Compound  Symmetry  Method  Daylight transmission at 10 nm thickness [%]
MgZn8Cu3Ag15Au5  Pbam, no. 55  ML-r²SCAN  44.2
Ti48Mn3Sn9Bi3Sb  R-3m, no. 166  ML-r²SCAN  21.9
Ca3Mg8GaBPt6  P-6, no. 174  ML-r²SCAN  31.1
CaNdNiO4  I4mm  ML-r²SCAN  80.7
La3AlB4  Pmmm  ML-r²SCAN  27.7
Sr2AgGa3Sn4 intermetallic  P-4m2, no. 115  ML-r²SCAN  18.0
Ti2AlCu4Rh intermetallic  P2/c, no. 13  ML-r²SCAN  24.6
Hf2Ta7Nb14Te47  P2/c  ML-r²SCAN+rVV10  43.2
Ag4CSn5  Immm, no. 71  ML-r²SCAN  21.1
Sr2LaCa2In2 intermetallic  R-3m, no. 166  ML-r²SCAN  34.6
lanthanum manganese rhodium silicide LaMnRhSi2  I-4m2, no. 119  ML-r²SCAN  27.2
Ti3VIn2C2  P3m1  ML-r²SCAN  22.3
magnesium gallium silicide Mg5Ga2Si2  Cmce, no. 64  ML-r²SCAN  15.7
Sr4RuGa intermetallic  C2/c, no. 15  ML-r²SCAN  36.5
Sr7CaSc8Ni2Pt14Au8  I-4m2  ML-r²SCAN  32.7
strontium nickel plutonium oxide Sr3Ni2PuO9  P-3m1, no. 164  ML-r²SCAN+U  73.7
rubidium protactinium phosphide RbPa2P3  P-3m1, no. 164  ML-r²SCAN  49.9
Ca3Au4Ta4 intermetallic  Immm, no. 71  ML-r²SCAN  27.9
Ti2Fe2In  Immm  ML-r²SCAN  21.7
MgSnAlIn  F-43m  ML-r²SCAN  11.8
C10H4AgN2S8  Pnnm, no. 58  ML-r²SCAN+rVV10  91
HAl5  Cmcm, no. 63  ML-r²SCAN  9.5
InIr2  Immm  ML-r²SCAN  16.6
titanium manganese gallium nitride TiMn2GaN2  P63/mmc, no. 194  ML-r²SCAN  21.8